Surrogate-model predictions for materials that may not exist (not first-principles results)

Q: What does ML-r2SCAN+rVV10 with HSE06 band edges give for monolayer Sb2Te3 on an Os (0001) electrode (remark: this method failed a lab check)?
A: The n-SBH is -0.22 eV.

Q: What does ML-r2SCAN give for a dilute Sr solute in body-centered cubic W?
A: The enthalpy of solution from the pure element is 6.27 eV.

Q: What does ML-r2SCAN give for Hf3Cu4Ge4 (space group Immm)?
A: The estimated E_gap is 0.00 eV.

Q: What does ML-r2SCAN+rVV10 give for amorphous Al51Si49 oxynitride with 39% N (remark: a learned potential made the glass)?
A: The formation energy per atom is -2.28 eV atom⁻¹.

Task: estimate the ML-DD-r2SCANH with spin-orbit coupling result for NaTlAgCl3 (space group P21/m).
Answer: estimated E_gap 4.55 eV

Q: What does ML-r2SCAN give for the (100) surface of MnCoGe (space group Pnma)?
A: The work function is 4.02 eV.

Task: estimate the ML model of a dielectric-dependent hybrid with spin–orbit coupling result for Y0.5Bi0.5LuO3/SrZrO3 on KSbO3(001) (remark: this method failed a lab check).
Answer: electron barrier from Y0.5Bi0.5LuO3 into SrZrO3 0.12 eV

Task: estimate the ML-r2SCAN result for tetragonal Ba1 K1 O6 Po1 Sc1 (space group P4/nmm, tetragonal).
Answer: incompressibility 134 GPa